crystal	space group	functional	result
CePtAl	P-62m	ML-DFT (r2SCAN)	lightness in the CIE L*a*b* color space 77.3
Sr₄Mg₃Sc₅	P6₃/mmc	ML-r²SCAN+rVV10	E 45.4 GPa
Ta3V15Mo2	Cmcm	ML-DFT (r2SCAN)	interband ε2 at 2 eV 25.2
C₆H₁₆Cl₂P₂Pd	Cc	ML-hybrid DFT (HSE06)	estimated Eg^SOC 3.73 eV
Tl₂KNa₂ReO₆	C2/m	ML-DFT (r2SCAN)	energy separation between the two highest valence bands 0.219 eV
SrLaPd4In2	P-6m2	ML-DFT (r2SCAN)	ρ·λ 14.4 ×10⁻¹⁶ Ω m²
MgRu7	Imma	ML-DFT (r2SCAN)	vibrational Helmholtz free energy at 600 K -127 meV/atom
tetragonal LaBiOS₂	-	ML-r²SCAN+rVV10	band gap pressure coefficient -31 meV/GPa
GeMo₂O₈	P1	ML-r²SCAN+rVV10 and r²SCAN	αe 2.99
LaIn₁₀NiPd₂	R-3m	ML-DFT (r2SCAN)	interband ε2 at 1 eV 50.6
Rb₄CsTl₃Br₈	R-3m	ML-r²SCAN+rVV10 shifted to the HSE06 gap	estimated energy difference ΔE (absorption onset minus band gap) 0.117 eV
Sc₆RuRh	I4/mmm	ML-DFT (r2SCAN)	lightness in the CIE L*a*b* color space 71.9